Estimates, from a fitted model

For each compound: ML-estimated fundamental band gap [eV]; ML-estimated compression modulus [GPa]
Cs2HgPbS4 [I-4] is 2.0, 20.8
Cs3Sr4TbN2F8 is 3.7, 45.5
Ni4InSbO8 is 2.6, 185
Tl4.5K0.5Te3 is 0.38, 24.6
CoGe3P3 is 0.9, 100
La6Ga2SiO14 is 5.4, 126
CdS0.16Te0.84 is 1.4, 44.7
TmAgS2 [#166] is 2.6, 66